Surrogate-model predictions

Task: estimate the ML-estimated r2SCAN+rVV10 result for tetragonal Ta2Ni(110)/trigonal CaCd2P2(10-11) (remark: this method failed a lab check: work of separation).
Answer: work of separation per unit area 2.73 J/m²

Task: estimate the ML-estimated r2SCAN+rVV10 result for face-centered cubic Pt(110)/orthorhombic RuAs2(010) (remark: this method failed a lab check: work of separation).
Answer: work of separation per unit area 2.9 J/m²

Task: estimate the ML-estimated r2SCAN+rVV10 result for R-3m RbTbS2(10-14) on Fm-3m SnTe(110).
Answer: work of separation per unit area 0.41 J/m²

Q: What does ML-estimated r2SCAN+rVV10 give for rhombohedral PdCoO2(01-12)/antifluorite Ir2P(111)?
A: The work of separation per unit area is 2.15 J/m².

Q: What does ML-estimated r2SCAN+rVV10 give for Ba(110) on Mo5Si3(101) (W5Si3 structure) (remark: this method has passed no lab check, and failed one on pairs that react)?
A: The interface separation energy is 2.1 J/m².

Task: estimate the ML-estimated r2SCAN+rVV10 result for hexagonal ZrB2(10-11)/bcc Cs(111).
Answer: work of separation per unit area 0.7 J/m²

Task: estimate the ML-estimated r2SCAN+rVV10 result for cubic ZrB12(111)/trigonal NiTe2(0001).
Answer: work of separation per unit area 1.35 J/m²

Task: estimate the ML-estimated r2SCAN+rVV10 result for cubic TiIr3(110)/tetragonal CuBSe2(101) (remark: this method failed a lab check: work of separation).
Answer: work of separation per unit area 2.65 J/m²

Task: estimate the ML-estimated r2SCAN+rVV10 result for cubic AlP(100)/cubic Si(100).
Answer: work of separation per unit area 2.21 J/m²

Task: estimate the ML-estimated r2SCAN+rVV10 result for hexagonal V2AlC(0001)/zinc-blende BN(111)A (remark: this method failed a lab check: work of separation).
Answer: work of separation per unit area 4.33 J/m²

Task: estimate the ML-estimated r2SCAN+rVV10 result for Fm-3m PbSe(100) on R-3m RbNdS2(10-14).
Answer: work of separation per unit area 0.68 J/m²

Task: estimate the ML-estimated r2SCAN+rVV10 result for α-CaF2(111)/cubic SnTe(111).
Answer: work of separation per unit area 0.2 J/m²

Task: estimate the ML-estimated r2SCAN+rVV10 result for tetragonal MoSi2(001)/tetragonal Bi2O2Se(103) (remark: this method failed a lab check: work of separation).
Answer: work of separation per unit area 1.64 J/m²

Task: estimate the ML-estimated r2SCAN+rVV10 result for Fm-3m PaN(100) on I41md TaP(001).
Answer: work of separation per unit area 3.03 J/m²

Task: estimate the ML-estimated r2SCAN+rVV10 result for CsCl-type VTc(110)/chalcopyrite-type CuPN2(101) (remark: this method failed a lab check: work of separation).
Answer: work of separation per unit area 3.51 J/m²

Task: estimate the ML-estimated r2SCAN+rVV10 result for Fm-3m Rh(100) on F-43m InP(111)B (remark: this method failed a lab check: work of separation).
Answer: work of separation per unit area 3.94 J/m²

Q: What does ML-estimated r2SCAN+rVV10 give for Pm-3m TiTc(100) on Pn-3m Cu2O(111) (remark: this method failed a lab check: work of separation)?
A: The work of separation per unit area is 3.4 J/m².

Q: What does ML-estimated r2SCAN+rVV10 give for hexagonal TiSe(10-10)/tetragonal KInTe2(110) (remark: this method failed a lab check: work of separation)?
A: The work of separation per unit area is 0.66 J/m².

Task: estimate the ML-estimated r2SCAN+rVV10 result for Fd-3m Ti2C(110) on P63/mcm Y5Si3(10-10).
Answer: work of separation per unit area 3.59 J/m²

Q: What does ML-estimated r2SCAN+rVV10 give for a film of CuAu(101) on Zr-terminated Zr2SnC(0001) (remark: this method has passed no lab check, and failed one on pairs that react)?
A: The interface separation energy is 3.75 J/m².

Q: What does ML-estimated r2SCAN+rVV10 give for C15 PrPt2(110)/α-CaF2(110) (remark: this method failed a lab check: work of separation)?
A: The work of separation per unit area is 0.99 J/m².

Task: estimate the ML-estimated r2SCAN+rVV10 result for orthorhombic GdAlO3(100)/cubic K2Se(110).
Answer: work of separation per unit area 0.91 J/m²

Task: estimate the ML-estimated r2SCAN+rVV10 result for Ca(111) on NiSi(111) (MnP structure) (remark: this method has passed no lab check, and failed one on pairs that react).
Answer: interface separation energy 2.52 J/m²

Q: What does ML-estimated r2SCAN+rVV10 give for body-centered cubic Ta(110)/fcc Cu(100)?
A: The work of separation per unit area is 3.96 J/m².

Q: What does ML-estimated r2SCAN+rVV10 give for TiAl3-type NbGa3(101)/tetragonal PdHg(101)?
A: The work of separation per unit area is 2.4 J/m².

Q: What does ML-estimated r2SCAN+rVV10 give for B2 ThTe(110)/tetragonal Cu2ZnGeS4(110) (remark: this method failed a lab check: work of separation)?
A: The work of separation per unit area is 1.26 J/m².

Q: What does ML-estimated r2SCAN+rVV10 give for trigonal NiTe2(0001)/orthorhombic CuTe(001)?
A: The work of separation per unit area is 0.37 J/m².

Q: What does ML-estimated r2SCAN+rVV10 give for orthorhombic ZrPtGe(001)/tetragonal TaO2(100)?
A: The work of separation per unit area is 1.51 J/m².

Task: estimate the ML-estimated r2SCAN+rVV10 result for trigonal HfS2(0001)/rhombohedral KTbS2(0001).
Answer: work of separation per unit area 0.29 J/m²

Task: estimate the ML-estimated r2SCAN+rVV10 result for a film of Sr(111) on WO2(100) (remark: this method has passed no lab check, and failed one on pairs that react).
Answer: interface separation energy 1.74 J/m²

Q: What does ML-estimated r2SCAN+rVV10 give for P6/mmm TaB2(10-11) on P6/mmm SrPd5(11-21)?
A: The work of separation per unit area is 3.03 J/m².

Task: estimate the ML-estimated r2SCAN+rVV10 result for a film of Na(110) on W2B(101) (remark: this method has passed no lab check, and failed one on pairs that react).
Answer: interface separation energy 1.54 J/m²